None of the values below was calculated or measured; each is a machine-learned estimate of what the named method would yield. Some random noise has been added.

We consider one C atom in place of a host Si atom at the plane of contact between Ti2Ga3 and Si(100) (remark: an idealized interface), for which the ML-predicted DFT (r2SCAN) best-site segregation energy (interface minus semiconductor interior) is -1.1 eV.
Next is As occupying one Si site placed at the amorphous In0.9P0.1O1.6-on-Si(100) interface (remark: an idealized interface; a learned potential made the glass), where ML-predicted DFT (r2SCAN) puts the interfacial segregation energy (energy at the preferred interface site, taking the semiconductor interior as zero) at -0.2 eV.
The ML-predicted DFT (r2SCAN) segregation energy for Sn substituting for Ge at the interface that Ge(100) forms with VIr3 (relaxed from COD 1538096) (remark: an idealized interface) is about -0.35 eV.
When Li at an interstitial site at an interface site in the TiSi2 (C54)/SiGe(110) stack (remark: an idealized interface) is treated with ML-predicted DFT (r2SCAN), the segregation energy (negative when the best interface site is more stable than a site inside the semiconductor) is -0.76 eV.
Checked the ML-predicted DFT (r2SCAN) interfacial segregation energy (energy at the preferred interface site, taking the semiconductor interior as zero) for an interstitial vanadium atom located at the Si(110)/Zr3Au boundary (remark: an idealized interface) and got -2.4 eV.
Using ML-predicted DFT (r2SCAN), we find that the solute segregation energy (energy with the dopant at its preferred interface site less that with it in the semiconductor) for an extra Pd atom between lattice sites in the interfacial region of Hf/Ge(100) (remark: an idealized interface) is -2.3 eV.
With the ML-predicted DFT (r2SCAN) functional, the dopant segregation energy (best interface site relative to the semiconductor interior, negative if the interface is preferred) for substitutional Ga at the junction of TiAl and Si(100) (remark: an idealized interface) works out to about -1.0 eV.
ML-predicted DFT (r2SCAN) predicts the segregation energy (negative when the best interface site is more stable than a site inside the semiconductor) for an interface between Pb (fcc) and Si(111) containing one C atom in an interstitial position (remark: an idealized interface) to be -1.18 eV.
We consider the Pd_i defect at the plane of contact between VRh3 (relaxed from COD 1523066) and Ge(100) (remark: an idealized interface), for which the ML-predicted DFT (r2SCAN) segregation energy per atom (most stable interface position minus a position inside the semiconductor) is -1.8 eV.
When a single Ni interstitial at the boundary between Si(110) and a film of WNi4 (remark: an idealized interface) is treated with ML-predicted DFT (r2SCAN), the segregation energy is about -1.59 eV.
For the interfacial segregation energy (energy at the preferred interface site, taking the semiconductor interior as zero) for Co at an interstitial site in the interfacial region of Ca (fcc)/Ge(100) (remark: an idealized interface), the ML-predicted DFT (r2SCAN) value is -1.7 eV.
The table lists the ML-predicted DFT (r2SCAN) interface segregation energy for an interstitial Na atom at the plane of contact between Ti (hcp) and Si(100) (remark: an idealized interface) as about -2.5 eV.
The table lists the ML-predicted DFT (r2SCAN) dopant segregation energy (best interface site relative to the semiconductor interior, negative if the interface is preferred) for an interface between Ta2C and Si(100) containing an extra Fe atom between lattice sites (remark: an idealized interface) as -3.16 eV.
[ML-predicted DFT (r2SCAN)] The minimum segregation energy (interface minus semiconductor interior, at the most favourable site) for substitutional Te sitting between the LaGe (relaxed from COD 7222537) film and the Ge(100) surface (remark: an idealized interface) is -3.1 eV.
We consider a single Zr interstitial at the interface of alpha-FeSi2 (tetragonal) on Si(100) (remark: an idealized interface), for which the ML-predicted DFT (r2SCAN) segregation energy (energy change on moving the dopant from inside the semiconductor to its most stable interface site) is about -2.75 eV.
The ML-predicted DFT (r2SCAN) interfacial dopant segregation energy for an interstitial Ag atom at the boundary between Ge(100) and a film of AuCu (relaxed from COD 9004223) (remark: an idealized interface) is -1.8 eV.
The ML-predicted DFT (r2SCAN) data give the best-site segregation energy for the S_Si substitutional defect at the YGe (CrB type)/Si(100) interface (remark: an idealized interface) as -3.1 eV.
Next is a single Bi atom replacing Si sitting between the Tm film and the SiGe(110) surface (remark: an idealized interface), where ML-predicted DFT (r2SCAN) puts the segregation energy per dopant atom at about -1.9 eV.
